formula, symmetry, case, method, remark, result
Ta4CoGe, #67, (001) face, ML-PBEsol, -, work function φ 4.22 eV
LaAg5In2, #1, -, ML-r²SCAN, -, ω_p 3.86 eV
Ti2RuO6, P-421m, (100) surface, ML-r²SCAN, -, surface formation energy 1.08 J m⁻²
Fe13Sn3, #221, (110) face, ML-r²SCAN, -, surface formation energy 1.68 J m⁻²
CdTe (111)B/KTbS2 (10-14) interface, -, -, ML-r2SCAN+rVV10 with HSE06 band edges, 4f levels left out, valence band offset ΔE_v (positive if lower in KTbS2) 1.10 eV
HfV3S6, #182, (21-30) face, ML-r2SCAN+rVV10, -, work function φ 4.87 eV
BaTl2CoO2(PO4)2, #14, -, ML-r2SCAN+U, -, effective hole mass 11.4 m_0
SrZrTe3, #62, "(001) face, from the bulk band edges", ML-HSE06, -, IP 4.93 eV
Pt15Sn14S18, #146, -, ML-r²SCAN, -, bulk modulus K 114 GPa
TlAlF6, #148, -, ML-HSE06, -, estimated energy gap 5.35 eV
LiGaO2 (100) (β-NaFeO2 structure) with a Pt (001) overlayer, -, -, ML-r2SCAN+rVV10 with HSE06 band edges, -, E_c − E_F at the interface 2.23 eV
SiB1.439 glass (2.598 g/cm3), -, -, ML-r²SCAN, a learned potential made the glass, dielectric constant κ (static) 21.6
NbRu3B2, P6/mmm, (11-20) surface, ML-r²SCAN, -, work function φ 4.38 eV
Ba24Mn11TiO36, #55, -, ML-r²SCAN, -, bulk modulus K 80 GPa
ScW, #221, (100) face, ML-r²SCAN, -, surface formation energy 1.28 J m⁻²
BeTe (110)/cubic La2O3 (110) interface, -, -, ML-r2SCAN+rVV10 with HSE06 band edges, -, valence band offset ΔE_v (positive if lower in La2O3) 2.45 eV